crystal & symmetry & case & method & remark & result \\
\hline
non-crystalline Y$_{0.6}$Si$_{0.31}$Ta$_{0.05}$Ti$_{0.04}$O$_{1.725}$ & - & - & ML-r2SCAN & a learned potential made the glass & E$_{form}$ -3.47 eV/atom \\
non-crystalline Ge$_{0.35}$As$_{0.18}$Se$_{0.44}$S$_{0.03}$ & - & - & ML-r2SCAN with HSE06's shift & a learned potential made the glass; this method failed a lab check & estimated Tauc gap 1.10 eV \\
C16H12N8O2 & P-1 & - & ML-r2SCAN+rVV10 & - & hole effective mass 5.9 m_0 \\
YKSe$_2$ (0001) & P$\bar{3}$c1, no. 165 & from the bulk band edges & ML-r2SCAN+rVV10 & - & VBM depth below vacuum 1.97 eV \\
Si-doped Co at 450 K & - & - & ML-r2SCAN & - & segregation free energy at grain boundaries (ΔF$_{seg}$) -0.30 eV \\
HfLi$_2$N$_2$ & P$\bar{3}$m1, no. 164 & Li vacancy (Vac$_{Li}$) diffusion, ion charge: 2, path: the easiest & ML-HSE06 on a learned potential's paths & - & migration energy barrier 0.78 eV \\
Ti$_5$GeSb$_2$ (101) & I4/mcm, no. 140 & - & ML-r2SCAN & - & ΔE_H$_2$O* (r2SCAN) -1.31 eV \\
amorphous SiO2/HfO2 with an oxide layer of 75% Li and 25% Ce & - & - & ML-r2SCAN & a learned potential made the glass; this method failed a lab check; the HfO2 is largely crystalline & threshold voltage shift -0.840 V \\
CsTaF6 & R-3 & - & ML-r2SCAN & - & total (electronic + ionic) dielectric constant 5.74 \\
N in Ta at 850 K & - & - & ML-r2SCAN & - & segregation free energy at grain boundaries (ΔF$_{seg}$) -1.22 eV \\
interface of aluminum nitride with In$_{0.0625}$Al$_{0.3125}$Ga$_{0.625}$N, (10$\bar{1}$0) orientation, at the in-plane lattice constant of GaN & - & - & ML-HSE06 + SOC & this method failed a lab check & ΔE$_c$ (In$_{0.0625}$Al$_{0.3125}$Ga$_{0.625}$N relative to AlN) -1.05 eV \\
Sn$_3$TiO$_8$ & Immm, no. 71 & - & ML-r2SCAN & without LO-TO splitting & highest Γ-point phonon frequency 772 cm-1 \\
β-Al0.5In0.5GaO3/β-Ga2O3 on β-Al0.5Ga1.5O3(−201) & - & - & an ML model of a dielectric-dependent hybrid + SOC & this method failed a lab check & ΔE$_c$ (β-Ga$_2$O$_3$ relative to β-Al$_{0.5}$In$_{0.5}$GaO$_3$) -0.03 eV \\
Ni$_5$Fe$_2$V & Pmc2$_1$, no. 26 & single V ↔ Ni site swap, charge: 0 & ML-r2SCAN & - & ΔE for site exchange of a nearby atom pair 0.48 eV \\
interface of Si$_{1-x}$Ge$_x$ (x = 0.46875) with In$_{0.25}$Al$_{0.625}$Ga$_{0.125}$As$_{0.1875}$P$_{0.8125}$, (001) orientation, at the in-plane lattice constant of GaAs & - & - & ML-HSE06 + SOC & this method failed a lab check & ΔE$_v$ (Si$_{0.53125}$Ge$_{0.46875}$ relative to In$_{0.25}$Al$_{0.625}$Ga$_{0.125}$As$_{0.1875}$P$_{0.8125}$) 0.84 eV \\
RuAl2 & Fddd & Cu on Al's site & ML-r2SCAN with HSE06 band edges & further charges may be stable & (+1/0) CTL above the VBM 0.01 eV \\